Within an ML model of the study of a defect (r2SCAN+rVV10, against HSE06's band edges, with one trapped carrier's self-interaction removed), Zr on Nd's site in BaNd2PdO5 [P4/mbm] (remark: further charges may be stable) is found to have a defect formation energy E_f (EF at midgap, most favorable chemical potentials) of 2.07 eV.
Dy on the Sr site (Dy_Sr) in triclinic SrLaCuSe2S [P-1, triclinic] (in the growth regime where the defect forms most readily) was studied in ML-r2SCAN+rVV10 with HSE06 band edges (remark: further charges may be stable), where its midgap formation energy equals 0.77 eV.
C on the O site (C_O) in monoclinic TbTaO4 [C2/c, monoclinic] (in the growth regime where the defect forms most readily) was studied in ML-r2SCAN with HSE06 band edges (remark: further charges may be stable), where its midgap formation energy equals 3.68 eV.
Within ML-r2SCAN+rVV10 with HSE06 band edges, Te vacancy in Mg5Te4S [Imm2] (in the growth that favours it most) (remark: further charges may be stable) is found to have a midgap formation energy of 1.63 eV.
Within ML-r2SCAN+rVV10 with HSE06 band edges, Pb on the Bi site (Pb_Bi) in monoclinic BiSbTe3 [P2/m, monoclinic] (in the growth regime where the defect forms most readily) (remark: further charges may be stable) is found to have a midgap formation energy of -0.06 eV.
Within an ML model of the study of a defect (r2SCAN+rVV10, against HSE06's band edges), O vacancy in C7H7NO4 [Pna21] (remark: further charges may be stable) is found to have a defect formation energy E_f (EF at midgap, most favorable chemical potentials) of 0.75 eV.
Within an ML model of the study of a defect (r2SCAN+rVV10, against HSE06's band edges), interstitial H in Ag2GeSe2S [Cmc21] (remark: further charges may be stable) is found to have a defect formation energy E_f (EF at midgap, most favorable chemical potentials) of 1.15 eV.
Within ML-r2SCAN with HSE06 band edges, Na vacancy in Fr2NaTlF6 [Fm-3m] (in the growth that favours it most) (remark: further charges may be stable) is found to have a midgap formation energy of 0.33 eV.
Ru on In's site in ZnIn2SnP4 [I-42m] (in the growth that favours it most) was studied in ML-r2SCAN with HSE06 band edges (remark: further charges may be stable), where its midgap formation energy equals 2.58 eV.
Within ML-r2SCAN with HSE06 band edges, Si on the vanadium site (Si_V) in orthorhombic V2Ni3S8 [Pbam, orthorhombic] (in the growth regime where the defect forms most readily) (remark: further charges may be stable) is found to have a midgap formation energy of 1.27 eV.
A Li-on-As antisite (Li_As) in monoclinic Li6LaAs3 [P2/c, monoclinic] (in the growth regime where the defect forms most readily) was studied in ML-r2SCAN with HSE06 band edges (remark: further charges may be stable), where its midgap formation energy equals 1.28 eV.
Te on S's site in LaCuTeS [P21/c] (in the growth that favours it most) was studied in ML-r2SCAN with HSE06 band edges (remark: further charges may be stable), where its midgap formation energy equals 0.55 eV.
Within an ML model of the study of a defect (r2SCAN+rVV10, against HSE06's band edges), Ni on the As site (Ni_As) in triclinic In3AsSe6 [P-1, triclinic] (remark: further charges may be stable) is found to have a defect formation energy E_f (EF at midgap, most favorable chemical potentials) of 1.01 eV.
Within ML-r2SCAN+rVV10 with HSE06 band edges, a S vacancy (V_S) in monoclinic Tl2InTaS5 [Pc, monoclinic] (in the growth regime where the defect forms most readily) (remark: further charges may be stable) is found to have a midgap formation energy of 0.34 eV.
Within ML-r2SCAN+rVV10 with HSE06 band edges, Si on the P site (Si_P) in monoclinic Na2CuPS4 [Cc, monoclinic] (in the growth regime where the defect forms most readily) (remark: further charges may be stable) is found to have a midgap formation energy of 0.03 eV.